Al2CNZr2 in P4_2/mnm, tetragonal by ML-r2SCAN => electrical resistivity at 300 K 26.3 micro-ohm cm
Bi3Mg4P3Sr2Zn3 in P2_1/m, monoclinic by ML-HSE06 => estimated band-gap energy 0.65 eV
AgGdMnO10Ti2 in Pbcn, orthorhombic by ML-r2SCAN => G-modulus 70 GPa
Immm Li2PdO2(001) on P63/mmc MoTe2(0001) by ML-r2SCAN+rVV10 with HSE06 band edges => VBO (Li2PdO2 relative to MoTe2) -0.39 eV
Cr in Im-3m, dilute Ga solute by ML-r2SCAN => enthalpy of solution from the pure element -0.15 eV
InPt2Ru in R-3m, rhombohedral by ML-r2SCAN => E_form -0.17 eV/atom
ZnGa2NiPt in P63 by ML-r2SCAN => plasma energy ħω_p 5.52 eV
interface of GaSb0.9375As0.0625 with Al0.375In0.625As on InAs(001) by ML-HSE06 with spin–orbit coupling (remark: this method failed a lab check) => VBO (GaAs0.0625Sb0.9375 relative to In0.625Al0.375As) 0.66 eV
Br5FMnRb2 in I4mm, tetragonal by ML-r2SCAN+rVV10 => estimated band-gap energy 0.42 eV
Ag2Al2STe3 in C2, monoclinic by ML-r2SCAN and r2SCAN+rVV10 => electronic contribution to the dielectric constant 7.09
Ba2F24Fe3Ti4 in P4/mmm, tetragonal by ML-r2SCAN+U => hole effective mass 37 mₑ
Al3Cu6Rh2 in I4_1/a, tetragonal by ML-r2SCAN (remark: without LO-TO splitting) => ω_max(Γ) 335 cm-1
Cs2LiNaSe2(101) slab in Ibam, orthorhombic by ML-r2SCAN+rVV10 => ionization potential (IP) 3.31 eV
P2Se6Zn2(10-1) slab in P2_1/c, monoclinic by ML-r2SCAN+rVV10 => surface energy σ 0.26 J/m2
Cu6NbSe8Ta in F-43m, cubic, W-for-Ta substitution by ML-HSE06 (remark: further charges may be stable) => donor level (+/0) above Ev 1.39 eV
As2Mn3Se6Zn6 in Pmm2, orthorhombic by ML-DD-r2SCANH with spin-orbit coupling => estimated band-gap energy 1.99 eV